Machine-learning estimates, not calculations

- Ta2Se(001) on a CaMg2Bi2(0001) substrate: ML-predicted r2SCAN+rVV10 (remark: this method failed a lab check: work of separation) separation work 0.47 J m-2
- IrSi(010) on a TiSe2(0001) substrate: ML-predicted r2SCAN+rVV10 separation work 1.11 J m-2
- Sr3As4(010) on a CuGaO2(01-12) substrate: ML-predicted r2SCAN+rVV10 separation work 0.79 J m-2
- Cu(100) on an Ag2ZnSiO4(010) substrate: ML-predicted r2SCAN+rVV10 (remark: this method failed a lab check: work of separation) separation work 1.74 J m-2
- MgTa2O6(100) on a RbLaSe2(10-14) substrate: ML-predicted r2SCAN+rVV10 separation work 0.75 J m-2
- InF3(0001) on a CdBr2(0001) [4H polytype] substrate: ML-predicted r2SCAN+rVV10 separation work 0.22 J m-2
- RbI(100) on a SrF2(111) substrate: ML-predicted r2SCAN+rVV10 separation work 0.2 J m-2
- P63/mmc La(0001) on P-3m1 TiTe2(0001): ML-predicted r2SCAN+rVV10 separation work 2.08 J m-2